Surrogate-model predictions

When In on Hf's site next to interstitial C in monoclinic HfO2 [P21/c] is calculated with ML-predicted hybrid DFT (HSE06), the binding energy (neutral defects, positive means attraction) is 3.15 eV.